ML estimates (not first-principles results)

[ML-r2SCAN+rVV10] tetragonal AsSbSrZn (I4/mmm, no. 139): reflectivity at the dip = 24 %
[ML-r2SCAN shifted to the HSE06 gap] MgCr2SnSe6 (R3): refractive index perpendicular to the c axis at 589 nm = 3.8
[ML-r2SCAN+rVV10 shifted to the HSE06 gap] orthorhombic Br₄CaNa₂ (Cmmm, no. 65): birefringence Δn at 589 nm = 0.013
[ML-r2SCAN shifted to the HSE06 gap] Ga4Ni5Mo7O28 (Imma): estimated offset of the absorption onset above the band gap = 0.16 eV